Machine-learning estimates for real and hypothetical materials:

formula; theory; energy per unit interface area [J/m²]
interface between CaAl2 and ZnO(000-1); ML-r²SCAN; -5.1
Ti2Ga on c-BN(001); ML-r²SCAN; 2.6
interface between Au and ZnTe(110); ML-r²SCAN; 0.7
interface between TiZn3 and ZnO(0001); ML-r²SCAN; -1.1
interface between CoSi2 and ZnSe(110); ML-r²SCAN; 1.7
interface between Rh2P and Ge(111); ML-r²SCAN; 0.6
interface between RhSn2 and ZnS(001); ML-r²SCAN; 1.0
interface between CaSi and 3C-SiC(110); ML-r²SCAN; 2.0